formula  symmetry  system  functional  remark  result
TiW2O6  Pbcn  -  ML-r2SCAN+U  -  compression modulus 225 GPa
BaCaMg2Co2As4O16  R3m  -  ML-r2SCAN+U  without LO-TO splitting  ω_max(Γ) 910 1/cm
GdZn2PO6  P-1  (102) face  an ML model of the study of adsorption in HSE06+D4 (starting from r2SCAN's structures)  -  HSE06-D4 Ead of H 0.90 eV
In0.125Al0.875As0.125P0.875/ZnS on GaP(001)  -  -  ML-HSE06 + spin-orbit coupling  this method failed a lab check  valence band lineup (first layer measured from the second layer) 0.84 eV
Sr2PtO4  P42/ncm  (001) face  ML-r2SCAN  -  VBM depth below vacuum 2.81 eV
Ti20.5B15.4O64.1 glass  -  -  ML-r2SCAN with HSE06's shift  a learned potential made the glass; this method failed a lab check  predicted Tauc optical gap 4.18 eV
Tb3Ni13B2  P6/mmm  -  ML-r2SCAN  -  compression modulus 171 GPa
sulvanite-type copper vanadium selenide  -  native Se interstitial (Se_i)  ML-r2SCAN with HSE06 band edges  further charges may be stable  acceptor ionization energy (1-/0) 1.34 eV
junction between SrSn0.5Ge0.5O3 and KNbO3, (001) orientation, at the in-plane lattice constant of KTaO3  -  -  an ML model of a dielectric-dependent hybrid + spin-orbit coupling  this method failed a lab check  conduction band lineup (second layer measured from the first layer) -0.26 eV
Ge/In0.25Al0.75As on InP(001)  -  -  ML-HSE06 + spin-orbit coupling  this method failed a lab check  conduction band lineup (second layer measured from the first layer) 0.58 eV
Mg6Fe23Sb16Rh6  P4/mmm  -  ML-r2SCAN  -  compression modulus 96 GPa
Ca3AlSb3  P63/m  (0001) face  ML-r2SCAN  -  VBM depth below vacuum 4.30 eV
HfSn2O6  Pnnm  -  ML-HSE06  -  predicted VBM–CBM gap 3.69 eV
crystalline Nb3ScC4 in contact with amorphous HfO2  -  -  ML-r2SCAN  a learned potential made the glass; this method failed a lab check  metal gate effective work function 4.12 eV
monolayer SnS on AuIn2(111)  -  -  ML-r2SCAN+rVV10 with HSE06 band edges  this method failed a lab check  n-SBH 0.83 eV
Sr2NbN3  C2/c  -  ML-r2SCAN  -  r2SCAN high-frequency relative permittivity 5.45
Au(111) on Ta2O5(100) (B-type pentoxide structure)  -  -  ML-r2SCAN+rVV10 with HSE06 band edges  -  n-SBH 0.85 eV
SrRu2GeAs  I4mm  -  ML-r2SCAN  -  compression modulus 88 GPa
KBa7Bi3Te3  R3  (10-11) face  ML-r2SCAN+rVV10  -  VBM depth below vacuum 3.26 eV
Ba2HgF6  Cmce  (110) surface, from the bulk band edges  ML-r2SCAN  -  VBM depth below vacuum 6.49 eV
AgCuAl2O4  P-6m2  S on Al's site, in the growth that favours it most  ML-r2SCAN with HSE06 band edges  further charges may be stable  midgap formation energy 3.76 eV
Si23.9B18.8O19.5N37.8 glass  -  -  ML-r2SCAN  a learned potential made the glass  static dielectric constant 5.97
NaBeP  P63/mmc  -  ML-HSE06 with spin-orbit coupling where it matters, averaged at 300 K  -  HSE06 mean hole effective mass mh* 0.48 mₑ
lithium cobalt phosphate  Pnma  neutral vacancy on the O sublattice (VO), oxygen chemical potential at its upper limit  ML-r2SCAN+U  -  E_form 4.98 eV